Surrogate-model predictions for real and hypothetical materials (not simulated directly):

- Mn₄PdBa₇ [Cm]: ML-DFT-r2SCAN single-crystal elastic constant C66 6.4 GPa
- Mg2Sn(CN2)N2 [P-3m1]: ML-DFT-r2SCAN electron density-of-states effective mass 0.42 m_e
- Y₃BS₆ [Cmc2₁]: ML-r2SCAN+rVV10 shifted to the HSE06 gap photon energy at which the direct absorption coefficient reaches 10 μm⁻¹ 3.66 eV
- Ir₂Sr₅Ge₅ [C2/m]: ML-DFT-r2SCAN reflectivity at the bottom of the spectral dip 38.8 %
- Ba2La2Zn3 [C2/m]: ML-DFT-r2SCAN imaginary part of the interband dielectric function at 3 eV 6.28
- K3Zn2FeF9 [I422]: ML-r2SCAN+U estimated band gap volume deformation potential -2.16 eV
- TiInCu₃S₄ [P2₁/m]: ML-r2SCAN+rVV10 hole effective mass along [001] 2.01 m_e
- AlY₅Si₅ [Cmcm]: ML-DFT-r2SCAN speed of longitudinal sound waves 6.38 km s⁻¹
- RbNa2NpS4 [P2/m]: ML-r2SCAN+rVV10 shifted to the HSE06 gap ideal solar conversion efficiency of a 0.5 micron thick PV cell without phonon-assisted absorption 24.8 %
- boron trioxide [P2₁/c]: ML-DFT-HSE06 estimated Eg^dir 8.33 eV
- PdMgSr₃O₆ [R3̄c]: ML-DFT-r2SCAN rate of change of the band gap with pressure 13 meV/GPa
- SnZnBi₂O₆ [P2₁/c]: ML-HSE06, of the electrons alone, at long wavelengths n 2.33
- NbIrGa [P-62m]: ML-DFT-r2SCAN R(450 nm) 55.8 %
- Th₂CeCa₃N₆ [C2/m]: ML-r2SCAN shifted to the HSE06 gap n∞ 2.61
- PtFr₂F₆ [P3̄m1], T = 300 K: ML-DFT-r2SCAN lattice contribution to the thermal diffusivity 0.54 mm²/s
- La5IrGe2N [Cmc21]: ML-DFT-r2SCAN (remark: probably metallic, and in good metals electrons carry most of the heat) κL,min 0.446 W/m-K
- Ni₄CaO₅ [C2/m], T = 300 K: ML-r2SCAN+U median τ of heat-carrying phonons 14.7 ps
- TeOF₂ [Pca2₁]: ML-r2SCAN+rVV10 estimated slope of the minimum direct gap vs. ln(V/V0) 1.79 eV
- BaCo₂Sb₂O₈ [R3̄]: ML-r2SCAN+U and HSE06 normal-incidence reflectivity from ε∞ 0.091
- Ga₃AuCu₁₂ [P4/mmm]: ML-DFT-r2SCAN mean interband ε″ (800–2500 nm) 30.5
- Ag₂Ir₂Co₂MnTi [P4̄m2]: ML-DFT-r2SCAN ρλ figure of merit along the worst transport axis 25.2 ×10⁻¹⁶ Ω m²
- CrCo₇O₁₆ [P2/m]: ML-r2SCAN+U shifted to the HSE06 gap birefringence Δn at 589 nm 0.78
- Ga₃Cu₄Ba₂Si [P4̄m2]: ML-DFT-r2SCAN ħω of the lowest plasmon 11.6 eV
- W₂SmTlS₈ [C2/m], V_S[0] defect: ML-DFT-r2SCAN (remark: 4f moments left out) net moment change per monovacancy (ΔM_vac) -0.002 μB
- In₂PdCoCa [I4̄m2]: ML-DFT-r2SCAN relative change in magnetic moment per unit volumetric strain, (dM/M)/(dV/V) 0.82
- IrMg₂Na₃O₆ [C2/m]: ML-DFT-r2SCAN cohesive energy per atom 4.53 eV per atom
- C₉H₁₀SO₁₂Tb [P1̄]: ML-r2SCAN+rVV10 shifted to the HSE06 gap direct absorption coefficient at 589 nm 0.0 per μm
- film of RuB₂(110) on Hf₂Ge(101): ML-r2SCAN+rVV10 Φ(RuB₂) − Φ(Hf₂Ge) 1.81 eV
- Ag2SbBiS4 [Pmn21]: ML-r2SCAN with spin–orbit coupling r2SCAN Eg w/ SOC 1.04 eV
- CeLi₂Cs₂S₄ [C2/m]: ML-r2SCAN+rVV10 shifted to the HSE06 gap estimated E_onset − Eg 0.266 eV
- AgPTeO₆ [P3̄1c]: ML-r2SCAN shifted to the HSE06 gap refractive index along the c axis at 589 nm 1.91
- CsAtBr₂ [R3̄m]: ML-r2SCAN+rVV10 shifted to the HSE06 gap Abbe value 13.1